ML-r2SCAN+rVV10 gives RbKHI in Cmc2_1, No. 36 an estimated min. direct gap (incl. SOC) of 3.9 eV.
ML-HSE gives CsSbSeS in P-1, No. 2 an estimated min. direct gap (incl. SOC) of 2.4 eV.
ML-HSE gives Cs12Zn6InSi3Pb2 in C2, No. 5 an estimated min. direct gap (incl. SOC) of 0.8 eV.
ML-HSE gives W3Ni2Cs2O12 in P2_13, No. 198 an estimated min. direct gap (incl. SOC) of 5.3 eV.
ML-r²SCAN predicts that IrLi3Cl6 in P2_1/c, No. 14 has an estimated min. direct gap (incl. SOC) of 2.4 eV.
ML-r²SCAN predicts that RaCN2 in P6_3/mmc, No. 194 has an estimated min. direct gap (incl. SOC) of 3.2 eV.
ML-HSE predicts that SrAgScTe2Se in Cmcm has an estimated min. direct gap (incl. SOC) of 1.4 eV.
ML-HSE predicts that Al2LaFr3O6 in P-3m1, No. 164 has an estimated min. direct gap (incl. SOC) of 4.3 eV.
ML-HSE gives Ca2Sr2Sb2O in I4/mmm, No. 139 an estimated min. direct gap (incl. SOC) of 1.3 eV.
ML-r2SCAN+rVV10 gives Sc3AsSe6 in C2/c an estimated min. direct gap (incl. SOC) of 1.4 eV.
ML-r²SCAN predicts that Zn5Ca4Ba6O15 in Cmc2_1, No. 36 has an estimated min. direct gap (incl. SOC) of 2.7 eV.
ML-r2SCAN+rVV10 gives CdCeI6 in P-31m, No. 162 an estimated min. direct gap (incl. SOC) of 0.6 eV.
ML-HSE gives MoTeCl3O2F3 in Cm, No. 8 an estimated min. direct gap (incl. SOC) of 3.7 eV.
ML-HSE gives Ag2WO8Se2 in P2_1/c, No. 14 an estimated min. direct gap (incl. SOC) of 3.7 eV.
ML-HSE predicts that HfNd7Si7Sb7O44 in P312, No. 149 (remark: 4f levels left out) has an estimated min. direct gap (incl. SOC) of 5.5 eV.
ML-HSE predicts that cadmium metastannate in I4/mcm, No. 140 has an estimated min. direct gap (incl. SOC) of 2.4 eV.
ML-r²SCAN gives AgLi2F5 in C2/m, No. 12 an estimated min. direct gap (incl. SOC) of 1.2 eV.
ML-r2SCAN+rVV10 predicts that InTl5S4 in C2/m, No. 12 has an estimated min. direct gap (incl. SOC) of 0.9 eV.
ML-r²SCAN predicts that LaLu4Au3O12 in P2/m has an estimated min. direct gap (incl. SOC) of 2.0 eV.
ML-HSE gives SnHfPbS6 in P4_2nm, No. 102 an estimated min. direct gap (incl. SOC) of 1.0 eV.
ML-HSE gives Tc3Tl2YRb4F21 in I4/m, No. 87 an estimated min. direct gap (incl. SOC) of 2.8 eV.
ML-HSE gives Tl2SnSe2S in C2/m an estimated min. direct gap (incl. SOC) of 1.6 eV.
ML-HSE predicts that InTe2Mo6S11 in P4/mnc has an estimated min. direct gap (incl. SOC) of 0.8 eV.
ML-r2SCAN+rVV10 gives Sn2K2Se5 in C2/c, No. 15 an estimated min. direct gap (incl. SOC) of 1.4 eV.